Learned estimates of DFT results for known or invented materials (not simulated directly).

ML-r²SCAN run on Pt3Mg on amorphous HfSiO4 with 7 O/nm² between them (remark: a learned potential made the glass; this method failed a lab check) finished: effective work function = 5.62 eV
ML-r²SCAN run on crystalline AlZrC2/a-HfO2 gate stack (remark: a learned potential made the glass; this method failed a lab check) finished: effective work function = 3.51 eV